# Machine-learning estimates for materials that may not exist

At the ML-DFT-r2SCAN level, a neutral S-site vacancy (V_S) in NaCu2As4S12 (R-3m, rhombohedral) shows a change in net spin moment caused by a single vacancy of 0.001 μ_B.

At the ML-DFT-r2SCAN level, a neutral O-site vacancy (V_O) in zirconium orthosilicate (F-43m, cubic) shows a change in net spin moment caused by a single vacancy of -0.004 μ_B.

At the ML-r2SCAN+rVV10 level, a neutral Cu-site vacancy (V_Cu) in copper tungsten selenide (Pban, orthorhombic) shows a change in net spin moment caused by a single vacancy of 0.002 μ_B.

At the ML-DFT-r2SCAN level, a neutral Fe-site vacancy (V_Fe) in TiAlGa2Fe29W2 (I4/mmm, tetragonal) shows a change in net spin moment caused by a single vacancy of -2.350 μ_B.

At the ML-r2SCAN+rVV10 level, a neutral Cu vacancy in AgCuCdGeTe4 (I-4) shows a change in net spin moment caused by a single vacancy of 0.001 μ_B.

At the ML-DFT-r2SCAN level, a neutral Sn-site vacancy (V_Sn) in LiSnTe2 (C2/c, monoclinic) shows a change in net spin moment caused by a single vacancy of -0.001 μ_B.

At the ML-r2SCAN+rVV10 level, a neutral Ge vacancy in Ge2Sb2Se5 (P-3m1) shows a change in net spin moment caused by a single vacancy of 0.002 μ_B.

At the ML-DFT-r2SCAN level, a neutral Sc vacancy in LaScO3 (P21/c) shows a change in net spin moment caused by a single vacancy of 0.918 μ_B.

According to ML-DFT-r2SCAN, a neutral N-site vacancy (V_N) in Mg6Zr3B3N11 (Pm, monoclinic) has a change in net spin moment caused by a single vacancy of 0.029 μ_B.

At the ML-DFT-r2SCAN level, a neutral Mn-site vacancy (V_Mn) in Th3MnGa5 (Imma, orthorhombic) shows a change in net spin moment caused by a single vacancy of 3.636 μ_B.

At the ML-DFT-PBEsol level, a neutral Sb vacancy in La3PtBi2Sb (R3m) shows a change in net spin moment caused by a single vacancy of -0.001 μ_B.

According to ML-DFT-r2SCAN, a neutral O-site vacancy (V_O) in Zn5O4 (Im-3, cubic) has a change in net spin moment caused by a single vacancy of -0.004 μ_B.

According to ML-DFT-r2SCAN, a neutral Ca-site vacancy (V_Ca) in Ca4GeSi (R-3m, rhombohedral) has a change in net spin moment caused by a single vacancy of 0.016 μ_B.

According to ML-DFT-r2SCAN, a neutral Ni-site vacancy (V_Ni) in Mn14FeNi (P4/mmm, tetragonal) has a change in net spin moment caused by a single vacancy of -0.330 μ_B.

According to ML-r2SCAN+rVV10, a neutral Se-site vacancy (V_Se) in CsErZnSe3 (Cmcm, orthorhombic) (remark: 4f moments left out) has a change in net spin moment caused by a single vacancy of 0.001 μ_B.

At the ML-DFT-r2SCAN level, a neutral Os-site vacancy (V_Os) in Os2Y3 (Cmcm, orthorhombic) shows a change in net spin moment caused by a single vacancy of 0.005 μ_B.